Surrogate-model predictions

[ML-predicted r²SCAN+rVV10] iridium(110)/CaPdF6(01-12) (remark: this method failed a lab check: work of separation): work of separation = 2.29 J/m²
[ML-predicted r²SCAN+rVV10] titanium disilicide (010) (Fddd)/AuSn(10-10): work of separation = 1.85 J/m²
[ML-predicted r²SCAN+rVV10] discandium carbide (01-11)/Ta5B6(010): work of separation = 3.97 J/m²
[ML-predicted r²SCAN+rVV10] Nb3Si2(100)/titanium nitride (100): work of separation = 2.62 J/m²
[ML-predicted r²SCAN+rVV10] F-43m ThNiSn(110) on Fm-3m RbF(100): work of separation = 0.78 J/m²
[ML-predicted r²SCAN+rVV10] SrMg(111)/Pt2B(10-10): work of separation = 3.03 J/m²
[ML-predicted r²SCAN+rVV10] zirconium monotelluride (10-10)/Bi2OS2(001) (remark: this method failed a lab check: work of separation): work of separation = 0.37 J/m²
[ML-predicted r²SCAN+rVV10] Ta3AlC2(0001)/cobalt monoboride (001): work of separation = 6.77 J/m²